Estimated by a model fitted to DFT

[estimated r²SCAN+rVV10] hexagonal Hf5Si3(10-10) on a cubic LaRh2(100) substrate: separation work = 4 J/m²
[estimated r²SCAN+rVV10] cubic LaPb3(110) on an orthorhombic K2PtS2(001) substrate (remark: this method failed a lab check: work of separation): separation work = 0.6 J/m²
[estimated r²SCAN+rVV10] cubic YIr2(111) on a cubic SrF2(111) substrate (remark: this method failed a lab check: work of separation): separation work = 0.83 J/m²
[estimated r²SCAN+rVV10] orthorhombic Ir2Si(001) on a trigonal Ta2C(01-11) substrate: separation work = 4.13 J/m²
[estimated r²SCAN+rVV10] cubic TmMg(100) on a cubic DyH2(110) substrate: separation work = 1.6 J/m²
[estimated r²SCAN+rVV10] cubic K2O(110) on an orthorhombic Gd3NbO7(100) substrate: separation work = 2.02 J/m²
[estimated r²SCAN+rVV10] cubic HfC(100) on an antifluorite Na2Te(110) substrate (remark: this method failed a lab check: work of separation): separation work = 0.48 J/m²
[estimated r²SCAN+rVV10] cubic PtSn2(111) on a cubic YP(100) substrate: separation work = 0.97 J/m²
[estimated r²SCAN+rVV10] hexagonal Mo2GaC(0001) on a cubic SnF3(100) substrate (remark: this method failed a lab check: work of separation): separation work = 0.59 J/m²
[estimated r²SCAN+rVV10] Ti(0001) on V-ended V2AlC(0001) (211 MAX structure) (remark: this method has passed no lab check, and failed one on pairs that react): ideal work of separation (W_sep) = 5 J/m²
[estimated r²SCAN+rVV10] Mg(0001) on ZnF2(100) (rutile structure) (remark: this method has passed no lab check, and failed one on pairs that react): ideal work of separation (W_sep) = 1.3 J/m²
[estimated r²SCAN+rVV10] B2 VTc(111) on a cubic LaN(100) substrate (remark: this method failed a lab check: work of separation): separation work = 2.77 J/m²
[estimated r²SCAN+rVV10] orthorhombic Cu3Ge(100) on a tetragonal SnO2(100) substrate (remark: this method failed a lab check: work of separation): separation work = 1 J/m²
[estimated r²SCAN+rVV10] cubic HfN(100) on a hexagonal WN(10-10) substrate: separation work = 2.76 J/m²
[estimated r²SCAN+rVV10] B2 VTc(111) on a monoclinic Ni3Sn4(001) substrate: separation work = 3.53 J/m²
[estimated r²SCAN+rVV10] B27-TiB(101) on a rhombohedral Sr2NBr(0001) substrate (remark: this method failed a lab check: work of separation): separation work = 0.94 J/m²
[estimated r²SCAN+rVV10] F-43m SiGe(110) on R-3 TiNb3O6(10-11): separation work = 1.59 J/m²
[estimated r²SCAN+rVV10] RuAl(110) bonded to NiSi(111) (MnP structure) (remark: this method has passed no lab check, and failed one on pairs that react): ideal work of separation (W_sep) = 4.23 J/m²
[estimated r²SCAN+rVV10] rhombohedral B13C2(01-12) on a fcc Ag(100) substrate: separation work = 2.26 J/m²
[estimated r²SCAN+rVV10] C15 YPt2(110) on a γ-Sr2GeSe4(010) substrate (remark: this method failed a lab check: work of separation): separation work = 1.22 J/m²
[estimated r²SCAN+rVV10] fcc Pd(110) on a monoclinic Cu2SnS3(010) substrate (remark: this method failed a lab check: work of separation): separation work = 2.57 J/m²
[estimated r²SCAN+rVV10] tetragonal ThOSe(001) on a monoclinic Bi2In4S9(100) substrate: separation work = 0.38 J/m²
[estimated r²SCAN+rVV10] cubic Nb3Sn(100) on a hexagonal NiSb(10-10) substrate: separation work = 2.71 J/m²
[estimated r²SCAN+rVV10] cubic Pd3Sn(100) on an orthorhombic PtGe2(110) substrate: separation work = 3.21 J/m²